Approximate values: calculated results with some random noise added.

For the grain boundary segregation free energy of Tl in the Pd matrix (T = 400 K), approximate r2SCAN yields about -0.4 eV.
In the case of the complex formed by tungsten substituting for indium and a gallium monovacancy (W_In–V_Ga) in IGZO (P2/m, alloy with ordered site occupancy) (remark: W_In–v_Ga can rearrange into a lower defect; v_Ga can rearrange into a lower defect), the Eb (isolated defects minus complex) for W_In•• + V_Ga′′′ -> (W_In–V_Ga)′ from approximate PBE0 is 2.20 eV.
In approximate HSE06, the migration barrier in all three dimensions associated with the magnesium–vacancy pair moving on the aluminum sublattice in aluminum arsenide (q = -4) (remark: The guest and the vacancy have formal charges of one sign, so they may repel, and be kept together only by the definition; In r2SCAN a form with the empty site further from the guest, or the host further rearranged, lies up to 0.3 eV below the lowest compact form; The r2SCAN search in 216 sites also met a path whose top is at only about 1.5 eV) is 1.85 eV.
The approximate HSE06 number for the metastable E_CBM - E(-/0) of the complex formed by fluorine substituting for oxygen and magnesium substituting for titanium (F_O–Mg_Ti) in tetragonal STO (I4/mcm) (remark: sensitive to the host's soft mode; the perfect host can distort, which the reference lacks) is 3.39 eV.
System: a vacancy of O next to interstitial H in HfO2 (Pca21) (remark: the atom fills the vacancy); functional: approximate PBE0; Eb (isolated defects minus complex) for V_O× + H_i• -> (V_O–H_i)•: 2.72 eV.
Evaluating the E_seg (relative to bulk Si0.5Ge0.5) for aluminum occupying Ge or Si lattice sites at the interface of Si0.5Ge0.5 on (111)-oriented silicon (0.65×10¹⁴ cm⁻²) (remark: the alloy is an ordered stand-in) with approximate r2SCAN gives about 0.04 eV.
The approximate HSE06 Eb (isolated defects minus complex) for neutral defects for the complex formed by magnesium substituting for silicon and oxygen substituting for carbon (Mg_Si–O_C) in 4H-silicon carbide (P63mc) is 6.26 eV.
With approximate r²SCAN+rVV10 with HSE06 band edges, the valence band step from RuAl2 to Zn3Mo2O9 for a film of Zn3Mo2O9(001) on RuAl2(001) is -2.97 eV.
